{"formula": "rhombohedral PbNi(AlO3)2", "sg": "R-3", "xc": "ML-hybrid DFT (HSE06)", "magnetic moment [μB/atom]": 0.001}
{"formula": "rhombohedral Rh3Mn", "sg": "R-3m", "xc": "ML-DFT (r2SCAN)", "magnetic moment [μB/atom]": 0.000}
{"formula": "cubic Ca3ScC3N", "sg": "Pm-3m", "xc": "ML-DFT (r2SCAN)", "magnetic moment [μB/atom]": 0.001}
{"formula": "monoclinic AgNb2Te4", "sg": "Pm", "xc": "ML-hybrid DFT (HSE06)", "magnetic moment [μB/atom]": 0.000}
{"formula": "orthorhombic KSrBr3", "sg": "Cmcm", "xc": "ML-rev-vdW-DF2", "magnetic moment [μB/atom]": 0.000}
{"formula": "Ta3In2", "sg": "P-3m1", "xc": "ML-DFT (r2SCAN)", "magnetic moment [μB/atom]": 0.000}
{"formula": "tetragonal MgCoIn", "sg": "P4_2/mmc", "xc": "ML-DFT (r2SCAN)", "magnetic moment [μB/atom]": 0.000}
{"formula": "monoclinic TiAg3WAuO7", "sg": "Cc", "xc": "ML-DFT (r2SCAN)", "magnetic moment [μB/atom]": 0.000}